Neural-network predictions for known or invented materials (not first-principles results).

an ML model of the study of adsorption in HSE06 (starting from r2SCAN+rVV10's structures) run on (010)-oriented orthorhombic ZnGa2Se4 surface (Pmn21) finished: adsorption energy of CO by HSE06 = -0.3 eV
ML-RPBE run on (111)-oriented orthorhombic Zr9ZnSiGe6As4 surface (Pmm2) finished: adsorption energy of N by RPBE = -0.7 eV
ML-RPBE run on YCo3Sn4 (P-6m2), (10-10) surface finished: adsorption energy of CH3 by RPBE = 0.5 eV
ML-r2SCAN run on AgGe (P63/mmc), (10-10) surface finished: adsorption energy of H by r2SCAN = 0.2 eV
an ML model of the study of adsorption in HSE06+D4 (starting from r2SCAN+rVV10's structures) run on Zn3Se4 (C2/m), (20-1) surface finished: adsorption energy of H by HSE06+D4 = 0.6 eV
ML-RPBE run on Nb2GaFe (P63/mmc), (10-10) surface finished: adsorption energy of H by RPBE = -0.7 eV
ML-r2SCAN run on (110)-oriented tetragonal HfAgTe2 surface (P4/mmm) finished: adsorption energy of O by r2SCAN = -1.4 eV
an ML model of the study of adsorption in HSE06 (starting from r2SCAN's structures) run on (311)-oriented orthorhombic TaRuMn surface (Pmma) finished: adsorption energy of H by HSE06 = -1.0 eV
ML-RPBE run on (01-15)-oriented rhombohedral Al3GaSi3GeRh8 surface (R-3) finished: adsorption energy of CH3 by RPBE = 0.7 eV
ML-RPBE run on (100)-oriented tetragonal Ba2Pd3PtIn4 surface (P-4m2) finished: adsorption energy of O by RPBE = -0.4 eV
ML-BEEF-vdW, on RPBE's structures run on Zr2Sc2Cd2N (Fd-3m), (111) surface finished: adsorption energy of H by BEEF-vdW = -1.2 eV
an ML model of the study of adsorption in HSE06 (starting from r2SCAN's structures) run on (001)-oriented tetragonal Pd15AlSn4 surface (P4/mmm) finished: adsorption energy of Cl by HSE06 = -1.0 eV
ML-RPBE run on (113)-oriented tetragonal Ni4AlPt3 surface (P4mm) finished: adsorption energy of H by RPBE = -0.4 eV
ML-RPBE run on (131)-oriented triclinic AlV5Cr10Sn2 surface (P1) finished: adsorption energy of O by RPBE = -2.2 eV
an ML model of the study of adsorption in HSE06 (starting from r2SCAN's structures) run on (100)-oriented monoclinic NaH2PO4 surface (P21/c) finished: adsorption energy of NH3 by HSE06 = -0.7 eV
ML-RPBE run on AgCuNp2O4 (P-6m2), (11-20) surface finished: adsorption energy of O by RPBE = 0.0 eV